Machine-learning estimates for real and hypothetical materials (not calculations):

When amorphous SiO2 covered by crystalline ScZr is calculated with ML-r²SCAN (remark: a learned potential made the glass; this method failed a lab check), the effective gate work function φ_m,eff is 3.40 eV.
We ran ML-r²SCAN on a (10-1)-oriented C18H16BrNO4 surface (P2_1) and found that its ionisation energy is 5.52 eV.
We ran ML-r²SCAN on Rh4SrSi3 (P2_1/m) and found that its heat of formation is -0.91 eV/atom.
We ran ML-r²SCAN with hybrid band edges on amorphous Lu2O3 on Si (remark: a learned potential made the glass; this method failed a lab check) and found that its ΔE_c (barrier for electrons) is 1.61 eV.
We ran ML-HSE on amorphous Si78Ti15Al7 oxynitride with 9% N (remark: a learned potential made the glass) and found that its predicted electronic gap counting tail states is 3.76 eV.
When TlAs3O8 (P-3) is calculated with ML-HSE, the optical permittivity ε_opt is 3.22.
When Sn3Mg3PCN9 (P4/mmm) is calculated with ML-r²SCAN+rVV10, the predicted E_gap is 0.65 eV.
We ran ML-r²SCAN on the YB2/In2AsP(110) interface and found that its areal energy density of the interface is 0.29 J/m^2.
We ran ML-HSE on K2Co(H2As2O7)2·2H2O (P-1) and found that its optical permittivity ε_opt is 2.52.
When Ag2Pd5Ti (Pmn2_1) is calculated with ML-r²SCAN, the predicted E_gap is 0.00 eV.
We ran an ML model of a dielectric-dependent hybrid + spin-orbit coupling on AgNbO3/KTaO3 on LaGaO3(001) (remark: this method failed a lab check) and found that its CBM of KTaO3 relative to AgNbO3 is 0.64 eV.
When Pd2NiTi (P4/mmm) is calculated with ML-r²SCAN, quasi-harmonic to first order, the average linear CTE at 300 K (r2SCAN) is 10.8 10⁻⁶/K.
We ran ML-HSE on Be6Mg3Sb2P4 (P-4m2) and found that its predicted E_gap is 0.82 eV.
We ran ML-HSE on Ta0.45Si0.38Ti0.12Mg0.05O2.175 glass (remark: a learned potential made the glass) and found that its predicted electronic gap counting tail states is 4.62 eV.
When SiZrOxNy glass (Si:Zr = 96:4, O:N = 49:51) is calculated with ML-r²SCAN (remark: a learned potential made the glass), the static relative permittivity is 6.72.
When Be2MoTi (C2/m) is calculated with ML-GGA-PBEsol, the G-modulus is 79 GPa.
We ran ML-r²SCAN on the Al host with Se solute at T = 850 K and found that its Gibbs energy of GB segregation is -0.87 eV.
We ran ML-r²SCAN+rVV10 on an isolated Hf impurity in elemental antimony (Sb) (R-3m) and found that its solution energy relative to the elemental solute is 0.71 eV.
When Pd5Sn7HfLa7 (P4/mmm) is calculated with ML-r²SCAN, the G-modulus is 34.3 GPa.
We ran ML-r²SCAN+rVV10 with HSE06 band edges on MoSi2(110) [I4/mmm] on top of BN(110) [F-43m] (remark: this method failed a lab check) and found that its Schottky barrier to the conduction band is 2.90 eV.
When SrSiOxNy glass (Sr:Si = 58:42, O:N = 65:35) is calculated with ML-HSE (remark: a learned potential made the glass), the predicted electronic gap counting tail states is 3.27 eV.
We ran ML-r²SCAN with HSE06's shift on B0.67Te0.33O1.665 glass (remark: a learned potential made the glass; this method failed a lab check) and found that its predicted optical band gap (Tauc) is 4.03 eV.
We ran ML-r²SCAN+rVV10 on C8H8N2S (P-1) and found that its m_h is 6.6 m₀.
When Ti3In4Ga4 (Immm) is calculated with ML-r²SCAN, the heat of formation is -0.20 eV/atom.